Surrogate-model predictions

monoclinic ZrO2 (P21/c), Al on Zr's site next to W on Zr's site
functional: ML-estimated HSE06
remark: shallow levels aren't counted
ε(0/-) − E_v: 3.8 eV

alpha-Al2O3 (R-3c), C_{O}–O_{i} center
functional: surrogate HSE06
remark: shallow levels aren't counted
ε(4+/3+) − E_v: 1.75 eV

monoclinic HfO2, F_{i}–K_{i} center
functional: surrogate HSE06
remark: shallow levels aren't counted
ε(+/0) − E_v: 1.03 eV